Output of a DFT surrogate for real and hypothetical materials (not calculations).

Task: estimate the ML-r2SCAN result for Fe65Ta19C12B4 metallic glass (remark: a learned potential made the glass).
Answer: material density 10.04 g/cm3

Q: What does ML-r2SCAN+rVV10 give for a-Zn32Se54S14 (remark: a learned potential made the glass)?
A: The material density is 4.31 g/cm3.

Task: estimate the ML-r2SCAN+rVV10 result for a-La47Se53 (remark: a learned potential made the glass).
Answer: material density 5.93 g/cm3

Task: estimate the ML-r2SCAN+rVV10 result for amorphous 49.3Ta2O5–50.7ZrO2 (mol%) (remark: a learned potential made the glass).
Answer: material density 7.04 g/cm3

Task: estimate the ML-r2SCAN result for Zr73Si15Ta12 metallic glass (remark: a learned potential made the glass).
Answer: material density 7.26 g/cm3

Task: estimate the ML-r2SCAN+rVV10 result for amorphous Al85Ni15 oxide (remark: a learned potential made the glass).
Answer: material density 3.43 g/cm3

Task: estimate the ML-r2SCAN+rVV10 result for amorphous 86GeO2–14SiO2 (mol%) (remark: a learned potential made the glass).
Answer: material density 3.41 g/cm3

Q: What does ML-r2SCAN+rVV10 give for amorphous 63Nb2O5–37Al2O3 (mol%) (remark: a learned potential made the glass)?
A: The material density is 4.04 g/cm3.

Task: estimate the ML-r2SCAN result for amorphous Ca72N18Zr10 (remark: a learned potential made the glass).
Answer: material density 2.13 g/cm3

Task: estimate the ML-r2SCAN+rVV10 result for amorphous 86.2SiO2–11.3SrO–2.6B2O3 (mol%) (remark: a learned potential made the glass).
Answer: material density 2.50 g/cm3

Task: estimate the ML-r2SCAN result for amorphous Cu44Y27Si24Al5 (remark: a learned potential made the glass).
Answer: material density 5.69 g/cm3

Q: What does ML-r2SCAN+rVV10 give for amorphous 55.1SiO2–36.8SnO2–8.1Nb2O5 (mol%) (remark: a learned potential made the glass)?
A: The material density is 3.83 g/cm3.

Task: estimate the ML-r2SCAN+rVV10 result for a-TiO0.8N0.8 (remark: a learned potential made the glass).
Answer: material density 4.23 g/cm3

Q: What does ML-r2SCAN+rVV10 give for amorphous 93SrO–7TeO2 (mol%) (remark: a learned potential made the glass)?
A: The material density is 4.57 g/cm3.

Q: What does ML-r2SCAN+rVV10 give for amorphous 75B2O3–25Na2O (mol%) (remark: a learned potential made the glass)?
A: The material density is 2.13 g/cm3.

Q: What does ML-r2SCAN+rVV10 give for amorphous Si53K33La8P6 oxide (remark: a learned potential made the glass)?
A: The material density is 2.72 g/cm3.